Formula & Space group & Functional & Remark & Result \\
\hline
TiSi$_{2}$ (010) [Cmcm]/ZnTe (110) [F$\bar{4}$3m] stack & - & ML-r²SCAN+rVV10 with HSE06 band edges & this method failed a lab check & n-type Schottky barrier 1.11 eV \\
Zr$_{12}$Co$_{7}$Ge$_{6}$C$_{8}$ & No. 223 & ML-r2SCAN & - & compression modulus 180 GPa \\